Estimates only: a machine-learned model predicted what each named method would give, and no value below is a calculation or measurement. Some random noise has been added.

The trapping energy (energy released when the neutral cluster binds one more neutral interstitial) for an interstitial Al atom trapped by a vacant site bordered by four Sb in substitutional positions in diamond cubic silicon, according to surrogate hybrid DFT (HSE06), is 2.46 eV.
The surrogate DFT (r2SCAN) result for the interfacial segregation energy of an interface between CuAl and Si(001) containing B at an interstitial site (remark: an idealized interface) is -3.6 eV.
The table lists the surrogate hybrid DFT (HSE06) pairing energy for neutral defects (positive means attraction) for the complex formed by a N interstitial and Mo on the Y site (N(i)–Mo(Y)) in cubic yttrium oxide as 3.1 eV.
The surrogate hybrid DFT (HSE06) value of the trap binding energy (last interstitial only, all species neutral, positive if trapped) for one Pd atom in an interstitial position attached to a monovacancy with three Sb substituted in its first shell in Ge is 2.14 eV.
Our surrogate hybrid DFT (HSE06) estimate of the binding energy (positive if they attract) (between neutral defects) for a defect pair of an interstitial Ag atom and an interstitial Ti atom in Ge is 0.74 eV.
For B at an interstitial site where TiNi2Ga (relaxed from COD 1522461) meets SiGe(001) (remark: an idealized interface), we find the surrogate DFT (r2SCAN) segregation energy (final minus initial energy as the dopant leaves the semiconductor interior for the best interface site) to be -3.1 eV.
The surrogate DFT (r2SCAN) number for the best-site segregation energy of the Pb/SiGe(110) interface with the Ti_i defect (remark: an idealized interface) is -1.68 eV.
Our surrogate DFT (r2SCAN) estimate of the segregation energy (final minus initial energy as the dopant leaves the semiconductor interior for the best interface site) for the Fe_i defect at the interface of Si(001) with an overlayer of WSi2 (MoSi2 type) (remark: an idealized interface) is -1.75 eV.
The surrogate hybrid DFT (HSE06) prediction for the binding energy (positive if they attract) (between neutral defects) of the complex formed by an interstitial C atom and an interstitial C atom (C_i–C_i) in monoclinic zirconium(IV) oxide (P21/c) is 1.7 eV.
